Properties predicted by machine learning for possibly hypothetical materials (not calculations):

Compound & Symmetry & System & Method & Remark & Result \\
\hline
HfSi2O6 (11-1) & C2/c & from the bulk band edges & ML-HSE06 & - & IP 9.65 eV \\
interface between Rh2Ge and O-terminated diamond (100) & - & - & ML-r2SCAN with HSE06 band edges & this method failed a lab check & ΦBn 2.96 eV \\
interface between RuO2 and BAs (110) & - & - & ML-r2SCAN & - & specific interface energy γi -2.44 J/m^2 \\
amorphous Ge14Se77Te9 & - & - & ML-r2SCAN+D3 & a learned potential made the glass & predicted band gap excluding tail states 1.54 eV \\
ZrPd2PtSi & I4mm & - & ML-r2SCAN & - & plasma energy ħω_p 4.14 eV \\
Hf5AgSn3 & P63/mcm & - & ML-r2SCAN & - & predicted energy band gap 0.00 eV \\
ordered Si0.5Ge0.5Ni14Ir & P4/mmm & - & ML-r2SCAN & - & plasma energy ħω_p 3.86 eV \\
LaScIrO6 & P-31c & (0001) surface, from the bulk band edges & ML-HSE06 & - & IP 5.36 eV \\
a-Si26B10.6O53.8N9.5 & - & - & ML-r2SCAN with HSE06's shift & a learned potential made the glass; this method failed a lab check & predicted Tauc optical gap 6.04 eV \\
MgV2O6·2H2O & C2/m & - & ML-r2SCAN+rVV10 & - & conduction-band effective mass 6.0 m₀ \\
cubic Xe (111)/cubic Ge (111) & - & - & ML-r2SCAN+rVV10 & this method failed a lab check & work of separation (WoS) 0.21 J/m^2 \\
β-Al1.25In0.25Ga0.5O3/β-Ga0.75Al1.25O3 heterojunction (substrate: β-Al1.25In0.25Ga0.5O3(010)) & - & - & an ML model of a dielectric-dependent hybrid + spin-orbit coupling & this method failed a lab check & conduction band offset ΔEc (positive if lower in β-Al1.25In0.25Ga0.5O3) 0.60 eV \\